tetragonal ScNiIrGe2 (I-4m2), neutral Ir vacancy defect, iridium-rich environment
functional: ML-DFT (r2SCAN)
ΔE_f: 1.01 eV

MgY7Ag2GeSi6As3 (R3m), neutral Y vacancy, Y-rich
functional: ML-DFT (r2SCAN)
ΔE_f: 4.68 eV

rhombohedral InGaO3 (R3c), neutral O vacancy defect, oxygen-rich environment
functional: ML-DFT (r2SCAN)
ΔE_f: 4.54 eV

cubic LaCa3S4 (Pm-3n), neutral Ca vacancy defect, calcium-rich environment
functional: ML-DFT (r2SCAN)
ΔE_f: 1.21 eV